Estimates, from a fitted model

Columns: ML-estimated formation energy [eV/atom]; ML-estimated modulus of compression [gigapascals]
CaPr$_2$Ni$_2$O$_2$F$_8$: -3.36 95
Sr3Gd4S3O18: -2.99 95
Ba0.6Ca0.4Ti0.5Zr0.5O3: -3.54 145
TbOF: -4.21 140
VTi$_7$P$_8$: -1.21 143
I$_4$Li$_2$O$_{20}$S$_3$: -1.05 32.2
SBa3 (Pm-3m): -1.17 13.6
TiAlPt2: -0.91 202
ScBr$_3$ (R-3): -1.99 15.3
HfBr$_4$: -1.58 11.7
SrMg(CO$_3$)$_2$: -2.43 83
As0.9958Zr0.0042: -0.02 41.0
Ce$_7$Ni$_{10}$: -0.39 78
InCl$_3$: -1.40 13.4
FeAg$_2$GeO$_4$: -1.19 95
Sr$_{16}$Ca$_6$Si$_{11}$: -0.48 35.4
Cd3N2: 0.25 112
Nd$_2$O$_5$Pr$_4$Se$_4$: -3.16 89
TaI$_5$ (C2/m): -0.48 11.4
Ga$_5$Ni$_{13}$: -0.31 170
NiH$_2$: 0.01 144
SrHfTe$_3$: -1.33 43.0
Re$_3$O: -0.35 352
Pt2Cu5: -0.11 181